Surrogate-model predictions

zinc-blende aluminum arsenide, Ga substituting for Al complexed with a Cu interstitial by estimated hybrid DFT (HSE06) → binding energy (positive if they attract) (Ga_Al(0) + Cu_i(+1) → Ga_Al–Cu_i(+1)) 0.1 eV
diamond-cubic germanium, substitutional Al impurity complexed with a substitutional Zn impurity by ML-hybrid DFT (HSE06) → binding energy (positive if they attract) (between neutral defects) -0.13 eV
bixbyite indium oxide, Sc substituting for In complexed with Sn substituting for In by ML-hybrid DFT (HSE06) → binding energy (positive if they attract) (Fermi level at mid-gap) 0.03 eV
beta-silicon nitride [P6₃/m], I substituting for N complexed with a Cr interstitial by surrogate hybrid DFT (HSE06) → binding energy (positive if they attract) (I_N(+2) + Cr_i(+2) → I_N–Cr_i(+4)) -1.77 eV
diamond cubic silicon [Fd3̄m], vacancy complexed with a Na interstitial by ML-predicted hybrid DFT (HSE06) → binding energy (positive if they attract) (v_Si(-1) + Na_i(+1) → v_Si–Na_i(0)) 1.02 eV
α-gallium nitride, In substituting for Ga complexed with a vacant Ga site by surrogate hybrid DFT (HSE06) → binding energy (positive if they attract) (Fermi level at the conduction band's bottom) 0.09 eV
beta-Ga2O3 [C2/m], W on Ga's site next to interstitial Na by estimated hybrid DFT (HSE06) → binding energy (positive if they attract) (Fermi level at the host's own trapped hole's level) -1.07 eV
monoclinic hafnium oxide [P2₁/c], O on the Hf site complexed with W substituting for Hf by ML-predicted hybrid DFT (HSE06) → binding energy (positive if they attract) (O_Hf(-2) + W_Hf(0) → O_Hf–W_Hf(-2)) 0.99 eV